Surrogate-model predictions

ML-estimated r²SCAN+rVV10 gives Rh (111)/TaRu (111) a work of separation of 5.08 J/m². ML-estimated r²SCAN+rVV10 predicts that P-3m1 TiTe2(0001) on P63/mmc MgMoN2(0001) (remark: this method failed a lab check: work of separation) has a work of separation of 1.35 J/m². ML-estimated r²SCAN+rVV10 gives a Ce (001) coating on baddeleyite-structured HfO<sub>2</sub> (111) (remark: this method failed a lab check: a work of adhesion's change between two substrates) a work of separation of 1.82 J/m². ML-estimated r²SCAN+rVV10 predicts that CoSn (0001)/Bi (0001) has a work of separation of 1.39 J/m².